A fitted model's guesses for materials that may not exist:

When the MoSeS (10-11) surface (P-3m1, trigonal) is calculated with ML-DFT (r2SCAN), the ionization energy is 5.31 eV.
We ran ML-DFT (r2SCAN) on Al3Ga3O8 (Pmm2, orthorhombic) and found that its bulk modulus is 106 GPa.
We ran ML-r²SCAN+rVV10 with HSE06 band edges on the sodium(110)–alumina(01−12) (corundum type) interface and found that its Φ_Bn is 2.90 eV.
We ran ML-DFT (r2SCAN) on a neutral V_Ba center in CuMn7Ba11O30 (C2/c, monoclinic) (Ba-rich) and found that its formation energy is 8.21 eV.
When a neutral Cu vacancy in IrCu3 (P63/mcm) (Cu-rich) is calculated with ML-DFT (r2SCAN), the formation energy is 1.04 eV.
When Sn4C (P-3m1, trigonal) is calculated with ML-DFT (r2SCAN), the estimated electronic band gap is 0.00 eV.
When a Ge_As center in KAsF6 (R-3, rhombohedral) is calculated with ML-hybrid DFT (HSE06) (remark: further charges may be stable), the (1-/0) thermodynamic transition level above the valence band edge is 2.28 eV.
When phosphorus in iridium at 600 K is calculated with ML-DFT (r2SCAN), the Gibbs free energy of grain boundary segregation is -1.78 eV.
We ran ML-DFT (r2SCAN) on LaAc3Se2 (P2/m, monoclinic) and found that its bulk resistivity at room temperature is 68 μΩ cm.
We ran ML-DFT (r2SCAN) on B/Ta site exchange in TaB2 (P6/mmm, hexagonal) (charge: 0) and found that its defect formation energy E_form of a closely spaced antisite pair is 8.60 eV.
When Au3KS2 (R-3m, rhombohedral) is calculated with ML-DFT (r2SCAN), the ε_∞ (r2SCAN) is 5.89.
We ran ML-r²SCAN+rVV10 on a-SiAlPOx (Si:Al:P = 60:33:7) (remark: a learned potential made the glass) and found that its dens. is 2.38 g/cm^3.
When HfAl2 (P63/mmc) is calculated with ML-DFT (r2SCAN), the bulk modulus is 129 GPa.
When ZrNi2Ga3 (P6/mmm) is calculated with ML-DFT (r2SCAN), the bulk modulus is 153 GPa.
When Imma Ca3GeO(121) on Fm-3m MgSe(100) is calculated with ML-r²SCAN+rVV10 with HSE06 band edges, the band offset VBM(Ca3GeO) − VBM(MgSe) is 3.02 eV.
We ran an ML model of a dielectric-dependent hybrid with spin–orbit coupling on the lead titanate/lanthanum scandate interface, strained to CaTiO3 (001) (remark: this method failed a lab check) and found that its band offset VBM(PbTiO3) − VBM(LaScO3) is 1.12 eV.
We ran ML-DFT (r2SCAN) on SnAg4Y3S8 (R-3m, rhombohedral) (remark: without LO-TO splitting) and found that its top zone-centre optical mode is 278 cm⁻¹.
When the copper indium oxide (01-12) (R-3m)/hafnium oxide (010) (Pbca) interface is calculated with ML-r²SCAN+rVV10 (remark: this method failed a lab check), the work of separation is 1.90 J/m².
When InPtLi2 (P4/nmm, tetragonal) is calculated with ML-DFT (r2SCAN), the estimated electronic band gap is 0.00 eV.
When a neutral O vacancy in CaMgSi2O6 (C2/c) (O-rich) is calculated with ML-DFT (r2SCAN), the formation energy is 6.03 eV.
When Au and Pt on each other's sites in AuPt (P4/mmm) (charge: 0) is calculated with ML-DFT (r2SCAN), the defect formation energy E_form of a closely spaced antisite pair is 0.19 eV.
We ran ML-DD-RSH-CAM on interstitial H in In3GaAs4 (P-43m) (remark: further charges may be stable) and found that its (0/1+) thermodynamic transition level above the valence band edge is 0.63 eV.
When Ir3Pd3Be2 (Pmmm, orthorhombic) is calculated with ML-DFT (r2SCAN), the bulk modulus is 246 GPa.
We ran ML-DFT (r2SCAN) on YCaLi3SiN4 (C2/m, monoclinic) and found that its estimated electronic band gap is 2.44 eV.
When the Al0.375Ga0.625As/aluminum phosphide interface, strained to GaAs (001) is calculated with ML-HSE06 with spin–orbit coupling (remark: this method failed a lab check), the band offset CBM(AlP) − CBM(Al0.375Ga0.625As) is -0.64 eV.
When the 1L-PbI2/gallium(010) interface is calculated with ML-r²SCAN+rVV10, the unrelaxed work of separation W_sep is 0.22 J/m².
We ran ML-DFT (r2SCAN) on the Be4SrCN2 (10-12) surface (P-3m1, trigonal) and found that its ionization energy is 2.41 eV.
We ran ML-DFT (r2SCAN) on Cu2TeS (R3m, rhombohedral) and found that its shear modulus is 14.1 GPa.
We ran ML-r²SCAN+rVV10 on PaTl5Se5 (C2/m, monoclinic) and found that its m_e* is 2.59 m₀.
We ran ML-vdW-DF-cx on BaAs2S4 (P2_1/c, monoclinic) and found that its estimated electronic band gap is 1.46 eV.
We ran ML-r²SCAN+rVV10, from the Fermi surface on LaDy8YS14 (P4mm) and found that its ⟨ħω_p⟩ is 2.72 eV.
When the RhBi2/germanium(111) metal-semiconductor junction is calculated with ML-r²SCAN with HSE06 band edges (remark: this method failed a lab check), the Φ_Bn is 0.64 eV.